## Mn$_5$Rh(100) slab (space group Cmmm, no. 65)
ML-r2SCAN meta-GGA results
adsorption energy of NH2 by r2SCAN: -1.0 eV

## SrCd$_2$As$_2$(10$\bar{1}$1) slab (space group P$\bar{3}$m1, no. 164)
ML-RPBE results
adsorption energy of H by RPBE: 1.1 eV

## Gd$_5$Sn$_3$O(0001) slab (space group P6$_3$/mcm, no. 193)
ML-r2SCAN meta-GGA results
adsorption energy of H by r2SCAN: -1.1 eV

## LaTi$_2$Ge$_2$C(001) slab (space group P4/mmm, no. 123)
ML-r2SCAN meta-GGA results
adsorption energy of OH by r2SCAN: -1.8 eV

## LiFe$_2$InGa$_2$O$_8$(100) slab (space group P2/m, no. 10)
ML-RPBE results
adsorption energy of S by RPBE: 0.9 eV

## Ga4GeAs3 (space group I-42m), (103) surface
ML-r2SCAN meta-GGA results
adsorption energy of O by r2SCAN: -0.2 eV

## Co4CeB4 (210) surface (space group P4_2/nmc, No. 137)
ML-RPBE results
adsorption energy of NH by RPBE: -0.7 eV

## pirquitasite (AZTS) (space group I$\bar{4}$, no. 82), (100)-oriented surface
an ML model of the study of adsorption in HSE06 (starting from r2SCAN's structures) results
adsorption energy of CO by HSE06: -0.4 eV

## Ca$_5$Ga$_3$(312) slab (space group I4/mcm, no. 140)
ML-BEEF-vdW, on RPBE's structures results
adsorption energy of O by BEEF-vdW: -2.7 eV

## HfN (space group Fm-3m), (100) surface
ML-BEEF-vdW, on RPBE's structures results
adsorption energy of CO by BEEF-vdW: -1.1 eV

## NbIr$_4$Ag$_3$(110) slab (space group Im$\bar{3}$m, no. 229)
an ML model of the study of adsorption in HSE06 (starting from r2SCAN's structures) results
adsorption energy of H by HSE06: -0.9 eV

## Y$_{16}$In$_6$Cu$_5$B$_3$Pt$_9$(010) slab (space group Cmcm, no. 63)
ML-RPBE results
adsorption energy of N by RPBE: -1.1 eV